Estimated by a model fitted to DFT

Calculations on In diffusing interstitially in tetragonal ZrO₂ (q=+1) with ML-estimated DFT (r2SCAN) yield a migration barrier of 1.27 eV.

With estimated DFT (r2SCAN), we obtain for As migration by the vacancy mechanism in SiC [P63mc] (4H, on Si's site, paired with a vacancy of Si, charge 0) a migration barrier of 4.69 eV.

With ML-estimated DFT (r2SCAN), we obtain for W migration by the vacancy mechanism in C [Fd-3m] (diamond-cubic, on C's site, paired with a vacancy of C, charge 0) a migration barrier of 8.69 eV.

With ML-DFT (r2SCAN), we obtain for Mn diffusing interstitially in anatase TiO₂ (q=+2) a migration barrier of 0.77 eV.